| Compound | Space group | Functional | Result |
|---|---|---|---|
| In4GeS4(111) surface | Pa-3 | ML-r2SCAN | ionization potential 5.82 eV |
| cubic LaN(100) with a rhombohedral NaInSe2(10-14) overlayer, fit 2 | - | ML-r²SCAN+rVV10 with HSE06 band edges | VBM of NaInSe2 relative to LaN -0.98 eV |
| lanthanum silver antimonide (La4Ag3Sb8) | I-42m | ML-r²SCAN+rVV10 | plasma energy ħω_p 4.15 eV |
| sodium iridium phosphide (Na3Ir4P4) | I-42d | ML-r²SCAN+rVV10 | E_f -0.60 eV atom⁻¹ |